Estimates for ideal, clean interfaces

At the estimated r2SCAN+rVV10 level, Fd-3m Si(110) on Fd-3m ZnAl2O4(110) shows a work of separation (WoS) of 1.64 J m⁻².
According to estimated r2SCAN+rVV10, Ba(110) on HfO2(210) (polar orthorhombic hafnia structure) (remark: this method failed a lab check: a work of adhesion's change between two substrates) has an interfacial cleavage energy of 1.33 J m⁻².
At the estimated r2SCAN+rVV10 level, P42/mnm IrO2(100) on Pbcn FeAl3Si2(100) shows a work of separation (WoS) of 4.95 J m⁻².
According to estimated r2SCAN+rVV10, Zr (0001)/ScVO4 (110) (remark: this method failed a lab check: work of separation) has a work of separation (WoS) of 3.03 J m⁻².